Estimates, from a fitted model

For each compound: ML-estimated rigidity modulus [GPa]; ML-estimated mean atomic volume [Å³/atom]; ML-estimated Debye temperature Θ_D [K]; ML-estimated thermal conductivity [W/(m K)]; ML-estimated formation enthalpy [eV/atom]
HfNF, 90 12.24 416 6.2 -2.82
Ti₂SeO, 70 13.79 402 3.7 -1.94
CeCu2Si0.22Ge1.78, 55 17.48 319 17 -0.56
Rh₂Se, 53 15.49 294 7.9 -0.21
Ga₅O₃, 42 14.61 361 8 -1.29
H₀.₈₈₅Cr₀.₀₆₇₂Cu₀.₀₄₄₈O₀.₀₀₁₈, 7.6 8.97 315 2.1 0.17
S₀.₉₇Se₀.₀₃, 6.1 25.8 183 1.6 -0.02
CeCdNi₂Sb₂, 40 20.7 254 6.7 -0.62
Ce₂N₂O₀.₉S₀.₁ [P3̄m1], 65 15.42 391 4.7 -2.37
Fe₀.₉₅La₀.₀₅HSe₂, 13 19.31 205 3.3 -0.34
SiC₁.₀₁₇B₀.₀₁₃₅As₀.₀₀₁₅, 180 10.36 1087 190 -0.33
Rb₅IrF₉, 12 18.93 208 1.1 -2.62
NbFeSi2O8, 62 12.54 557 3.4 -2.73
Ca3Ga5, 34 22.8 325 16 -0.48
Mg₃Sb₁.₉Te₀.₁, 16 26.3 226 1.5 -0.51
Ni₄Sn₉.₃₉Sb₂.₆₁, 38 21.8 244 33 -0.21
Ba₅Eu₆Se₄S₁₀, 24 27.5 219 1.4 -2.25
PrCdAsO, 40 20.2 281 2.7 -1.89
HoAgSe2, 24 24.7 201 0.9 -1.36
CNa₂S, 12 20.4 286 3.0 -0.63
Al₂Fe₃Pt₃O₁₂, 80 10.38 473 6.2 -1.74
Mn₃Ga₄Te₂O₁₃, 34 13.44 358 1.8 -1.88
CaH₄SeO₆ [C2/c], 17 10.91 355 1.4 -1.48
Ba3Ga2WO9, 63 13.75 390 2.5 -2.78
Mg₅Ge₂, 42 21.3 464 6.2 -0.30
Mg₂Si₀.₇₉Ge₀.₀₂Sn₀.₁₈Sb₀.₀₁, 44 22.1 509 3.7 -0.24
Lu₂CoSi₃, 76 17.07 383 9 -0.78
CaCo₀.₅Ni₁.₅As₂, 42 16.45 294 20 -0.68
Hf₂GeC, 100 15.50 376 27 -0.92
Mg₂Si₀.₀₃₉₅Ge₀.₇₅₀₅Sn₀.₂Sb₀.₀₁, 43 22.5 444 3.3 -0.34
YGa₁₂, 34 18.55 280 26 -0.21
Cd3Co2(GeO4)3, 58 11.38 435 3.6 -1.68